Surrogate-model predictions

{"compound": "Ta2C(01-11)/Ca2Pt3O8(0001)", "method": "ML-predicted r2SCAN+rVV10", "remark": "this method failed a lab check: work of separation", "interface separation energy [J m⁻²]": 4.09}
{"compound": "RuB2(100)/trigonal SiO2(10-10)", "method": "ML-predicted r2SCAN+rVV10", "remark": "this method failed a lab check: work of separation", "interface separation energy [J m⁻²]": 2.55}
{"compound": "Cu(001) on top of VC(001) (rock salt type)", "method": "ML-predicted r2SCAN+rVV10", "remark": "this method has passed no lab check, and failed one on pairs that react", "work of interfacial separation per unit area [J m⁻²]": 2.49}
{"compound": "ZrTe(10-11)/rhombohedral Al2O3(01-12)", "method": "ML-predicted r2SCAN+rVV10", "remark": "this method failed a lab check: work of separation", "interface separation energy [J m⁻²]": 1.24}